| Formula | Method | Remark | Formation energy [eV per atom] |
|---|---|---|---|
| a-Ge0.11Sb0.23Te0.66 | ML-r²SCAN+D3 | a learned potential made the glass | 0.02 |
| amorphous Al48Si37Y15 oxynitride with 16% N | ML-DFT (r2SCAN) | a learned potential made the glass | -2.81 |